Estimates, from a fitted model

# ML-estimated enthalpy of formation [eV/at.]; ML-estimated Debye temperature [K]; ML-estimated hardness [GPa]
I3 N1 (No. 173) 0.34, 100, 0.70
C1 Ir1 0.21, 360, 16.7
Ag3 C1 Gd15 Li1 S26 -1.94, 270, 3.27
Cr1 Ga1 La1 -0.37, 230, 3.90
Eu1 Lu1 O3 -3.71, 380, 9.2
O3 Rb3 Sb1 (No. 198) -1.67, 190, 1.44
KAg2Se2 -0.56, 170, 0.52
Co3 Ge4 Si9 Zr2 -0.43, 510, 9.2
Cu1 H3 O5 V1 -1.46, 400, 3.23
Pb3 Ti5 (No. 193) -0.28, 220, 3.07
Cs3CrF6 -3.07, 210, 2.08
Ti0.85Ge0.15O2 -3.07, 680, 8.9
C1 Pb1 V2 -0.30, 300, 3.59
Cr1 H1 S2 -0.64, 360, 4.14
Mg0.1Cr0.9 0.11, 530, 7.2
I1 Li1 O2 -1.12, 240, 2.05
Os4 Si13 (No. 12) -0.21, 470, 11.0
Ga3N4 -0.45, 570, 16.5
Cu1 Ga6 Te10 -0.43, 210, 2.29
O4 Sb1 Tb1 -2.68, 420, 7.1
SrS2O7 -2.05, 290, 1.85
Cl6 Hg3 Re1 S2 -0.70, 130, 0.69
In1 Se2 -0.47, 180, 1.47
Hf5 Ni3 -0.40, 210, 7.7
Ge2 Re1 Si1 -0.11, 420, 8.1
Ir1 Li1 O2 -1.28, 370, 7.0
I3 Li1 Rb2 -1.61, 120, 0.205
Cs2 O13 Ti6 -3.16, 480, 7.1
I-4 BeNi3 -0.25, 500, 3.69
Dy1 I7 Pb1 -0.92, 100, 0.63
F5 Fe1 (No. 57) -1.71, 250, 1.70
F6 Ge1 Hf1 -3.26, 270, 3.06